Approximate values from a learned model for possibly hypothetical materials (not simulated directly).

With ML-HSE06+SOC, we obtain for the GaAs/In0.0625Al0.9375P0.5625Sb0.4375 heterojunction, strained to InP (001) (remark: this method failed a lab check) a hole barrier from the first layer into the second of 0.3 eV. Calculations on the HgxZn1−xSe (x = 0.25)/Al0.3125Ga0.6875As0.875P0.125 heterojunction, strained to ZnSe (001) with ML-HSE06+SOC (remark: this method failed a lab check) yield a hole barrier from the first layer into the second of -0.4 eV.